Compound & Space group & Method & Estimated spin-orbit-corrected direct band-gap energy [eV] \\
\hline
ThAg2K2Te4 & No. 12 & ML-hybrid DFT (HSE06) & 1.21 \\